A fitted model's guesses for real and hypothetical materials:

With ML-r2SCAN+rVV10, we obtain for BaZrN2(001) [P4/nmm] covered by WSi2(001) [I4/mmm] (remark: this method failed a lab check) an ideal work of separation (W_sep) of 1.07 J/m^2.